These calculated values have been blurred a little, so none is exact

- BAs (space group F-43m), migration of interstitial Cr, zinc-blende, charge 0: approximate r2SCAN (remark: At the highest saddle the closed shell isn't the lowest electronic state; If the spin changes on the way, to 4 unpaired electrons, the barrier in r2SCAN could be as low as 1.86 eV; If the spin changes on the way, to 4 unpaired electrons, the barrier in HSE06 could be as low as 1.51 eV; If the spin changes on the way, to 2 unpaired electrons, the barrier in r2SCAN in the smaller cell could be as low as 2.58 eV) activation energy for migration (in all three dimensions) 3.39 eV
- HfO2 (space group Pca21), Ta hopping via vacancies, polar orthorhombic, on Hf's site, paired with a vacancy of Hf, charge -3: approximate HSE06 migration enthalpy (along [0 0 1]) 3.27 eV
- GaAs, Pt_int in charge state 0, zinc-blende: approximate HSE06 migration barrier (in all three dimensions) 0.8 eV
- diamond-cubic Si, interstitial vanadium diffusion, q = 0, unpaired electrons: 1: approximate HSE06 (remark: If the spin changes on the way, to 5 unpaired electrons, the barrier in r2SCAN could be as low as 1.18 eV; In HSE06 the form with 5 unpaired electrons is 0.09 eV lower, and its own barrier is 1.00 eV; If the spin changes on the way, to 3 unpaired electrons, the barrier in r2SCAN could be as low as 1.38 eV; If the spin changes on the way, to 3 unpaired electrons, the barrier in HSE06 could be as low as 1.12 eV) migration barrier (in all three dimensions) 1.2 eV